# Properties predicted by machine learning for materials that may not exist

With ML-r2SCAN+rVV10 shifted to the HSE06 gap, we obtain for C₁₀H₈CdBr₂I₂N₂ (P2₁/c) an ideal PCE at 0.5 μm absorber thickness (direct transitions only) of 0.2 %. With ML-r2SCAN shifted to the HSE06 gap, we obtain for Ca2ZrS4 (Pc) an ideal PCE at 0.5 μm absorber thickness (direct transitions only) of 13.5 %. Calculations on Cs2PuO3 (C2/m) with ML-r2SCAN shifted to the HSE06 gap yield an ideal PCE at 0.5 μm absorber thickness (direct transitions only) of 5.7 %. With ML-r2SCAN shifted to the HSE06 gap, we obtain for RbK2AcF6 (R3) an ideal PCE at 0.5 μm absorber thickness (direct transitions only) of 0.0 %. With ML-r2SCAN shifted to the HSE06 gap with spin–orbit coupling, we obtain for O₅Si₂Sn (C2) an ideal PCE at 0.5 μm absorber thickness (direct transitions only) of 0.0 %. With ML-r2SCAN+rVV10 shifted to the HSE06 gap, we obtain for Sr2InSbS5 (Cmc21) an ideal PCE at 0.5 μm absorber thickness (direct transitions only) of 9.9 %. With ML-r2SCAN+U shifted to the HSE06 gap, we obtain for BiO₆SbSn (P4₂nm) an ideal PCE at 0.5 μm absorber thickness (direct transitions only) of 1.1 %. Calculations on Ba₂CeP₄Th (P2/m) with ML-r2SCAN+rVV10 shifted to the HSE06 gap yield an ideal PCE at 0.5 μm absorber thickness (direct transitions only) of 21.5 %. Calculations on Be2SnSiAs4 (I-4) with ML-r2SCAN shifted to the HSE06 gap yield an ideal PCE at 0.5 μm absorber thickness (direct transitions only) of 12.6 %. With ML-r2SCAN+U shifted to the HSE06 gap, we obtain for BaCoP2O7 (P21/c) an ideal PCE at 0.5 μm absorber thickness (direct transitions only) of 0.0 %. With ML-r2SCAN+rVV10 shifted to the HSE06 gap, we obtain for BrGeHgLa (R-3m) an ideal PCE at 0.5 μm absorber thickness (direct transitions only) of 15.6 %. With ML-r2SCAN+rVV10 shifted to the HSE06 gap, we obtain for CoCs₂Se₄Sn₂ (Fmmm) an ideal PCE at 0.5 μm absorber thickness (direct transitions only) of 24.5 %. With ML-r2SCAN shifted to the HSE06 gap, we obtain for double perovskite La₂O₆PtZn an ideal PCE at 0.5 μm absorber thickness (direct transitions only) of 0.9 %. With ML-r2SCAN shifted to the HSE06 gap, we obtain for ReSeS (P1) an ideal PCE at 0.5 μm absorber thickness (direct transitions only) of 21.0 %. Calculations on Ge3O3N2 (Cmc21) with ML-r2SCAN shifted to the HSE06 gap yield an ideal PCE at 0.5 μm absorber thickness (direct transitions only) of 0.0 %. Calculations on B₂O₈Si₂Sr (C2/c) with ML-r2SCAN shifted to the HSE06 gap yield an ideal PCE at 0.5 μm absorber thickness (direct transitions only) of 0.0 %.